According to ML-r2SCAN meta-GGA, Cu5Pd3 [#189] has an ε″ (interband, 0.5 eV) of 40.8.
According to ML-r2SCAN+rVV10, Sr2BeAs6 [#65] has an ε″ (interband, 0.5 eV) of 38.6.
According to ML-r2SCAN meta-GGA, Ag7Ga11La9P7 [#2] has an ε″ (interband, 0.5 eV) of 34.4.
According to ML-r2SCAN meta-GGA, La2ZnSi6Sn6Pt3 [Cm] has an ε″ (interband, 0.5 eV) of 46.